Estimates for ideal, clean interfaces

compound	functional	interfacial work of separation [J/m²]
Fd-3m YRh2 (100) on a P-3m1 silicon ditelluride (01-11) substrate	estimated r2SCAN+rVV10	2.73
Fm-3m palladium (111) on an I4/mmm zirconium trialuminide (001) substrate	estimated r2SCAN+rVV10	4.86
C2/m Ta2Te3 (20-1) on a Fm-3m palladium (111) substrate	estimated r2SCAN+rVV10	1.56
P4/nmm BaHBr(001) on P42/mnm MgSb2O6(100)	estimated r2SCAN+rVV10	0.75